Read every value below as a machine-learned estimate of what the stated method would give, not as a calculation or measurement. Some random noise has been added.

This section concerns the interface between Ta (110) and C-terminated antiperovskite-structured Ti$_{3}$AlC (111) containing 13.9 atoms of Cl per square nanometre (remark: this method has passed no lab check, and failed one on pairs that react), whose relaxed work of separation in ML-r²SCAN+rVV10 is 2.8 J m-2.
As for the interface between Ba (110) and rock salt-structured TiN (110) containing 2.0e14 atoms/cm² of H (remark: this method has passed no lab check, and failed one on pairs that react), the relaxed work of separation (cost per unit area of detaching the film, with the impurity on the more favourable face) with ML-r²SCAN+rVV10 comes out at 2.3 J m-2.
The ML-r2SCAN meta-GGA number for the work of separation (relaxed, with the impurity staying on whichever surface gives the lower energy) of the Ag (111)/rhenium diboride-structured ReB$_{2}$ (11$\bar{2}$0) stack with 4.7 S atoms per square nanometre between the layers (remark: not checked against measurements) is about 0.7 J m-2.
Using ML-r2SCAN meta-GGA, we find that the work of separation for a film of Sb (0001) on ruthenium diboride-structured RuB$_{2}$ (110) with F at a coverage of 0.62 ML at the interface (remark: not checked against measurements) is about 0.4 J m-2.
For an interface holding a sheet density of 5.7e14 Cl atoms per cm² between Sn (100) and lithium niobate-structured LiNbO$_{3}$ (11$\bar{2}$0) (remark: this method failed a lab check: a work of adhesion's change between two substrates), the ML-r²SCAN+rVV10 relaxed work of separation (cost per unit area of detaching the film, with the impurity on the more favourable face) is 0.7 J m-2.
ML-r²SCAN+rVV10 work of separation (relaxed, with the impurity staying on whichever surface gives the lower energy) for a film of Be (0001) on aluminium diboride-structured YB$_{2}$ (10$\bar{1}$1) with 0.11 ML of O at the interface (remark: this method has passed no lab check, and failed one on pairs that react): 1.7 J m-2.
The value we adopt for the ML-r2SCAN meta-GGA work of separation (relaxed, with the impurity staying on whichever surface gives the lower energy) of Cu (001) bonded to V-terminated 211 MAX-structured V$_{2}$AlC (0001) with 9.9 atoms/nm² of F in between (remark: not checked against measurements) is 0.6 J m-2.
The table lists the ML-r²SCAN+rVV10 relaxed separation energy per unit area for an interface holding Si at an areal density of 3.0 nm^-2 between Cr (110) and fluorite-structured ThO$_{2}$ (110) (remark: this method failed a lab check: a work of adhesion's change between two substrates) as about 2.14 J m-2.
Applied to the Ti (0001)/rock salt-structured HfC (001) junction incorporating 3.7 atoms of B per square nanometre (remark: not checked against measurements), ML-r2SCAN meta-GGA gives the work of separation as 3.5 J m-2.
With exchange and correlation described by ML-r²SCAN+rVV10, the work of adhesion (energy per area to part the interface into relaxed surfaces, leaving the impurity where the energy is lower) for Co-terminated FeSi-structured CoSi (111) coated with Au (111), with 1.2e15 O atoms per square centimetre at the boundary (remark: this method has passed no lab check, and failed one on pairs that react) is about 0.3 J m-2.
The ML-r2SCAN meta-GGA result for the relaxed work of separation (impurity left on the energetically preferred surface) of the Pd (111)/ZrO$_{2}$ (001) (tetragonal zirconia type) interface after the addition of Cl at 0.92 monolayer coverage (remark: not checked against measurements) is 0.28 J m-2.
Using ML-r2SCAN meta-GGA, we find that the relaxed work of adhesion for Ag (001)/SiO$_{2}$ (0001) (quartz type) with an amount of H equivalent to 3/4 ML between film and substrate (remark: not checked against measurements) is 0.2 J m-2.
The ML-r²SCAN+rVV10 result for the relaxed work of adhesion of the interface between Au (111) and rhombohedral oxyfluoride-structured YOF (0001) containing Zr at 1/4 monolayer coverage (remark: this method failed a lab check: a work of adhesion's change between two substrates) is 1.0 J m-2.
Within ML-r2SCAN meta-GGA, the relaxed separation work (lower of the values for leaving the impurity on the film or on the substrate) for CoAl (110)/rock salt-structured TiC (001) with 1.8e14 atoms/cm² of H between film and substrate (remark: not checked against measurements) comes to 2.1 J m-2.
We report the ML-r2SCAN meta-GGA work of separation (relaxed separated slabs minus the joined interface, per unit area, with the impurity on its preferred side) for the Au (111)/B-terminated aluminium diboride-structured TiB$_{2}$ (0001) junction incorporating O at an areal density of 1.8 nm^-2 (remark: not checked against measurements) as about 1.5 J m-2.
For the work of separation of the Cd (0001)/SiC (110) (zinc blende type) interface after the addition of H impurities at 8.1e14 cm⁻² (remark: this method failed its lab check), ML-r²SCAN+rVV10 yields 0.82 J m-2.
For the Pt (111)/Ti-terminated 211 MAX-structured Ti$_{2}$AlC (0001) boundary decorated with F at an areal density of 7.1 nm^-2 (remark: this method has passed no lab check, and failed one on pairs that react), we find the ML-r²SCAN+rVV10 impurity-modified work of separation to be 1.85 J m-2.
